Machine-learning estimates, not calculations

A Ba$_\text{Ga}$-Nb$_\text{Ga}$ pair in wurtzite GaN (P6$_3$mc) was studied in ML-estimated DFT-HSE06, where its pair binding energy (energy cost of separating the pair) for Fermi energy at the valence band edge equals -0.03 eV.
Na on Hf's site next to Ta on Hf's site in monoclinic HfO2 (P21/c) was studied in estimated DFT-HSE06, where its pair binding energy (energy cost of separating the pair) for neutral defects equals 4.07 eV.
Within estimated DFT-HSE06, a C$_\text{Al}$-P$_\text{O}$ pair in alpha-Al$_2$O$_3$ (R$\bar{3}$c) is found to have a pair binding energy (energy cost of separating the pair) for C$_\text{Al}^{•}$ + P$_\text{O}^{•••••}$ ⇌ (C$_\text{Al}$–P$_\text{O}$)$^{••••••}$ of 1.88 eV.
Within ML-estimated DFT-HSE06, In on Si's site next to a vacancy of Si in 4H-SiC (P63mc) is found to have a pair binding energy (energy cost of separating the pair) for In$_\text{Si}$′ + V$_\text{Si}$′′′ ⇌ (In$_\text{Si}$–V$_\text{Si}$)′′′′ of -0.91 eV.
A Sc$_\text{Si}$-Se$_\text{Si}$ pair in Si-I was studied in surrogate DFT-HSE06, where its pair binding energy (energy cost of separating the pair) for Sc$_\text{Si}$′ + Se$_\text{Si}^{••}$ ⇌ (Sc$_\text{Si}$–Se$_\text{Si}$)$^{•}$ equals 1.78 eV.